Calculated results with some random noise added

We ran approximate hybrid DFT (HSE06) on Mg on In's site next to a vacancy of In in bixbyite In2O3 (Ia-3) and found that its transition level ε(−/3−) measured from the VBM is 2.72 eV.